ML-r2SCAN+rVV10 with HSE06 band edges gives a Te substitutional on P in CdGe2P2 (P6_3/mmc) (remark: further charges may be stable) an acceptor level (0/1−) above Ev of 0.3 eV.
ML-r2SCAN with HSE06 band edges predicts that a P-on-Al antisite defect in In17Al18BiP36 (Pm) (remark: further charges may be stable) has an acceptor level (0/1−) above Ev of 1.3 eV.